Surrogate-model predictions

Formula  Method  Remark  Work of separation [J/m²]
hexagonal Co(0001)/orthorhombic In4Se3(010) stack  ML-r2SCAN+rVV10  this method failed a lab check: work of separation  0.87
CaF2-type NiSi2(111)/rhombohedral RbLuO2(0001) stack  ML-r2SCAN+rVV10  this method failed a lab check: work of separation  0.56
Os(0001) on BaO(001) (rock salt structure)  ML-r2SCAN+rVV10  this method failed a lab check: a work of adhesion's change between two substrates  0.86
Au(111) on top of W5Si3-type Mo5Si3(101)  ML-r2SCAN+rVV10  this method has passed no lab check, and failed one on pairs that react  2.74